# Learned estimates of DFT results for real and hypothetical materials (not first-principles results)

Calculations on Au2SrO4 (I41/a, tetragonal) with ML-DD-RSH-CAM with spin-orbit coupling yield a predicted VBM–CBM gap of 4.14 eV.

With ML-r²SCAN+rVV10 with HSE06 band edges, we obtain for InGaAs2 (100) [zincblende (110)] deposited on Cu3TaTe4 (110), fit 2 a VBO (InGaAs2 relative to Cu3TaTe4) of 0.07 eV.

Calculations on amorphous Al48As41Ti11 oxynitride with 18% N with ML-DFT (r2SCAN) (remark: a learned potential made the glass) yield an E_form of -2.33 eV atom⁻¹.

Calculations on Pt (001) deposited on rutile-type IrO2 (100) with ML-r²SCAN+rVV10 (remark: this method failed a lab check) yield a separation work of 2.65 J m⁻².

Calculations on SrMn3Si2Pd6 (P6/mmm) with ML-DFT (r2SCAN) yield a ΔH_f of -0.58 eV atom⁻¹.

With ML-DFT (r2SCAN), we obtain for a dilute Ga solute in Sn (I41/amd) a heat of solution ΔH_sol from the pure element of 0.26 eV.

With ML-r²SCAN+rVV10, we obtain for two-layer TaTe4As (remark: this method failed a lab check) a work of adhesion (W_ad) of 0.334 J m⁻².

Calculations on chromium replacing titanium (Cr_{Ti}) in TiO2 (titania) (Pbca, orthorhombic) with an ML model of the study of a defect (r²SCAN, against HSE06's band edges) (remark: further charges may be stable) yield a defect formation energy at mid-gap under the most favorable growth conditions of 0.29 eV.

With ML-DFT (r2SCAN), we obtain for Ni2SeS (1 1 0) (Cmm2, orthorhombic) a work function φ of 5.37 eV.

With ML-DFT (r2SCAN), we obtain for C16H12O5 (P-1, triclinic) an electronic dielectric permittivity ε_el (r2SCAN meta-GGA) of 3.12.

With an ML model of a learned potential, we obtain for melt-quenched amorphous Si–La–O (29.4 at.% Si, 4.8 at.% La and 65.9 at.% O) a volumetric mass density of 2.75 g/cc.

Calculations on amorphous Si0.7B0.3O1.35N0.34 on GaN with ML-r²SCAN with hybrid band edges (remark: a learned potential made the glass; this method failed a lab check) yield a conduction band discontinuity (Si0.7B0.3O1.35N0.34 relative to GaN) of 3.94 eV.

With ML-r²SCAN+rVV10, we obtain for In2BiSe3 (P4/m, tetragonal) a bulk modulus of 23.6 GPa.

Calculations on Sr4CuAgN2 (Amm2) with ML-DFT (r2SCAN) yield a ΔH_f of -0.47 eV atom⁻¹.

Calculations on Ag3CuMn6F8 (R-3m, rhombohedral) with ML-r²SCAN, quasi-harmonic to first order yield a direction-averaged linear expansion coefficient α_L(300 K) computed with the r2SCAN functional of 18.7 ppm/°C.

Calculations on Hf-doped Ni at 550 K with ML-DFT (r2SCAN) yield a grain boundary segregation free energy of -0.90 eV.

Calculations on Ga4Gd (Imma, orthorhombic) with ML-DFT (r2SCAN) yield a ΔH_f of -0.43 eV atom⁻¹.

With ML-DFT (r2SCAN), we obtain for Ba10Ga4CuAg2Au3 (P-4m2) a G of 11.4 GPa.

Calculations on melt-quenched amorphous SiAlTaON (22.4 at.% Si, 8.3 at.% Al, 5.4 at.% Ta, 50.5 at.% O and 13.4 at.% N) with ML-DFT (r2SCAN) (remark: a learned potential made the glass) yield a predicted band gap (tail states included) of 2.85 eV.

Calculations on Zn2LaSr2 (Pmmn, orthorhombic) with ML-DFT (r2SCAN) yield a plasma frequency of 2.34 eV.

With ML-DFT (r2SCAN), we obtain for Bi4Rb2O11 (C2/m, monoclinic) a predicted VBM–CBM gap of 0.97 eV.

With ML-DFT (r2SCAN), we obtain for Hf on GaN(10-10) an interface energy E_int of -2.57 J m⁻².

With ML-DFT (r2SCAN), we obtain for W2ScTlO8 (P2/c, monoclinic) a static dielectric constant ε_0 of 20.6.

Calculations on monolayer PtTe2 on Ni(110) with ML-r²SCAN+rVV10 yield a W_ad (unrelaxed) of 2.00 J m⁻².

Calculations on BaLiBO3 (P21/c, monoclinic) with ML-r²SCAN and HSE06 yield a high-frequency dielectric constant of 2.93.

Calculations on Ca3LiO4 (Pm-3m, cubic) with ML-DFT (r2SCAN) yield a bulk resistivity at room temperature of 52 uOhm cm.

Calculations on CuCa9B6O19 (I4/mmm, tetragonal) with ML-r²SCAN, quasi-harmonic to first order yield a direction-averaged linear expansion coefficient α_L(300 K) computed with the r2SCAN functional of 11.1 ppm/°C.

With ML-DFT (r2SCAN), we obtain for Al5Sc2Si (I4mm, tetragonal) a plasma frequency of 4.75 eV.

With ML-HSE06 with spin-orbit coupling where it matters, we obtain for As2Se2S (R-3m, rhombohedral) (carriers: electrons) an electron effective mass m* of 0.153 m0.

With ML-r²SCAN+rVV10, we obtain for MgCu2SiTe4 (I-4, tetragonal) (temperature: 300) an isotope-pure κ_ph at T = 300 K, averaged over directions (BTE, r2SCAN) of 5.9 W/mK.

With ML-DFT (r2SCAN), we obtain for Tl-doped Rh at 550 K a grain boundary segregation free energy of -0.82 eV.

Calculations on hydrated lime-II with ML-hybrid DFT (HSE06) yield a high-frequency dielectric constant of 2.70.